Machine-learning estimates, not calculations

compound & theory & remark & work of separation [J/m2] \\
\hline
P63/mmc Nb2GaC(0001) on I222 Ag2BaSnS4(010) & surrogate r2SCAN+rVV10 & this method failed a lab check: work of separation & 2.94 \\
yttrium nitride (100) deposited on copper tantalum sulfide (100) & surrogate r2SCAN+rVV10 & - & 1.18 \\
P213 CoSi(110) on F-43m InP(100) & surrogate r2SCAN+rVV10 & this method failed a lab check: work of separation & 1.92 \\
niobium(110) deposited on lithium selenide (111) & surrogate r2SCAN+rVV10 & this method failed a lab check: work of separation & 0.71 \\
scandium nitride (100) deposited on rubidium iodide (100) & surrogate r2SCAN+rVV10 & - & 0.29 \\
niobium disilicide (10$\bar{1}$0) deposited on tantalum carbide (100) & surrogate r2SCAN+rVV10 & - & 2.48 \\
zirconium(0001) deposited on α-cristobalite-type silica(111) & surrogate r2SCAN+rVV10 & this method failed a lab check: a work of adhesion's change between two substrates & 2.22 \\
sodium chloride (100) deposited on RbNdSe$_{2}$(10$\bar{1}$1) & surrogate r2SCAN+rVV10 & - & 0.2 \\
palladium(111) deposited on platinum ditelluride (0001) & surrogate r2SCAN+rVV10 & - & 2.02 \\
Fm-3m BaF2(110) on Fm-3m LiF(100) & surrogate r2SCAN+rVV10 & - & 0.37 \\
P6/mmm NdGa2(0001) on Pm-3n Nb3Te(111) & surrogate r2SCAN+rVV10 & - & 3.2 \\
silicon ditelluride (0001) deposited on lanthanum monotelluride (100) & surrogate r2SCAN+rVV10 & - & 1.52 \\
Cmce KO(110) on Pm-3m BaSnO3(110) & surrogate r2SCAN+rVV10 & - & 0.94 \\
Th$_{2}$N$_{2}$Te(103) deposited on lithium antimonide (111) & surrogate r2SCAN+rVV10 & - & 0.8 \\
Fm-3m Au(110) on P63/mmc Pt2Si3(0001) & surrogate r2SCAN+rVV10 & - & 2.26 \\
BaPd(010) deposited on calcium orthostannate (101) & surrogate r2SCAN+rVV10 & this method failed a lab check: work of separation & 0.85 \\
calcium(100) deposited on AuSn(0001) & surrogate r2SCAN+rVV10 & - & 2.9 \\
rhombohedral germanium telluride (11$\bar{2}$0) deposited on Sr$_{3}$BiN(110) & surrogate r2SCAN+rVV10 & - & 0.82 \\
titanium diantimonide (112) deposited on tantalum pentoxide (100) & surrogate r2SCAN+rVV10 & this method failed a lab check: work of separation & 1.24 \\
magnesium(0001) deposited on LiZn(111) & surrogate r2SCAN+rVV10 & - & 1 \\
vanadium diboride (10$\bar{1}$1) deposited on manganese(II) fluoride (100) & surrogate r2SCAN+rVV10 & this method failed a lab check: work of separation & 0.94 \\
I4/mcm CoSn2(100) on Pm-3m TaIr3(111) & surrogate r2SCAN+rVV10 & - & 2.7 \\
hafnium diboride (10$\bar{1}$1) deposited on tantalum(111) & surrogate r2SCAN+rVV10 & - & 4.33 \\
zirconium tritelluride (10$\bar{1}$) deposited on lutetium monosulfide (100) & surrogate r2SCAN+rVV10 & - & 1.55 \\
iron carbide (010) deposited on copper zinc germanium selenide (101) & surrogate r2SCAN+rVV10 & this method failed a lab check: work of separation & 2.76 \\
lithium(110) deposited on hafnium(10$\bar{1}$0) & surrogate r2SCAN+rVV10 & - & 1.79 \\
Ni$_{2}$In$_{3}$(01$\bar{1}$1) deposited on CaCd$_{2}$As$_{2}$(0001) & surrogate r2SCAN+rVV10 & this method failed a lab check: work of separation & 1.08 \\
Pt$_{3}$Sn(111) deposited on lithium aluminate (100) & surrogate r2SCAN+rVV10 & this method failed a lab check: a work of adhesion's change between two substrates & 0.68 \\
YGa$_{2}$(10$\bar{1}$1) deposited on SmSI(0001) & surrogate r2SCAN+rVV10 & this method failed a lab check: work of separation & 0.47 \\
scandium diboride (10$\bar{1}$1) deposited on ZrMo$_{2}$(110) & surrogate r2SCAN+rVV10 & - & 3.98 \\
RbTmS$_{2}$(0001) deposited on aluminum niobate (110) & surrogate r2SCAN+rVV10 & - & 0.38 \\
BaAg$_{5}$(10$\bar{1}$0) deposited on fcc cobalt(111) & surrogate r2SCAN+rVV10 & - & 2.18 \\